Surrogate-model predictions

crystal	symmetry	system	method	remark	result
MgO	Fm-3m	La–C complex (LaMg–CO)	estimated HSE06	-	pair binding energy for C_O^- + La_Mg^+ ⇌ (C_O-La_Mg)^0 (positive if bound) 0.89 eV
wurtzite AlN	-	In–C complex (InAl–CN)	ML-predicted HSE06	-	pair binding energy for C_N^5+ + In_Al^0 ⇌ (C_N-In_Al)^5+ (positive if bound) 0.85 eV
2H-MoS2	P63/mmc	vacancy of S next to interstitial Be	ML-predicted HSE06	shallow levels aren't counted	ε(+/0) − E_v 0.4 eV
low quartz (SiO2)	-	vacancy–B complex (VSi–BSi)	ML-predicted HSE06	shallow levels aren't counted	ε(0/-) − E_v 2.63 eV